Estimates for ideal, clean interfaces

formula, functional, remark, work of separation [J/m²]
Na4OI2(001) [I4/mmm] deposited on GaSb(110) [F-43m], ML-estimated r2SCAN+rVV10, -, 0.2
I-43d Th3Sb4(110) on P213 RuSi(110), ML-estimated r2SCAN+rVV10, -, 2.6
YCu5(10-10) [P6/mmm] deposited on Ca2SiO4(100) [Pnma], ML-estimated r2SCAN+rVV10, this method failed a lab check: work of separation, 1.3
Y2C(0001) [R-3m] deposited on Mo(100) [Im-3m], ML-estimated r2SCAN+rVV10, -, 2.9